| Crystal | Symmetry | Case | Theory | Remark | Result |
|---|---|---|---|---|---|
| MnB6 | P-1 | - | ML-r²SCAN | - | magnetic moment 0.00 μB/atom |
| rhombohedral Ca$_3$Ge$_4$S$_7$ | R3, #146 | - | ML-r²SCAN + spin-orbit coupling | - | valence spin splitting coefficient α 0.126 eV Å |
| orthorhombic copper antimony ditelluride (CuSbTe$_2$) | Pnma, #62 | - | ML-r²SCAN + spin-orbit coupling | - | r2SCAN gap with the coupling 0.4 eV |
| Pr2TmCu6Au3 | P63/mmc | - | ML-r²SCAN | - | Debye temperature 218 K |
| Rb2Na2TeS | P4mm | - | ML-r²SCAN+rVV10 | - | predicted gap slope with log volume -3.4 eV |
| Li2Hg2Te3O12 | P21/c | - | ML-r²SCAN | - | electron density of states mass 0.4 m_e |
| monoclinic ordered CdSe$_{0.75}$S$_{0.25}$ | Pm, #6 | - | ML-r²SCAN+rVV10 and r²SCAN | - | largest longitudinal d 8 pC/N |
| monoclinic La$_2$MgO$_6$Pt | P2$_1$/c, #14 | Cl$_{\mathrm{O}}$ | ML-HSE | further charges may be stable | transition level below conduction band (+1/0) 1.6 eV |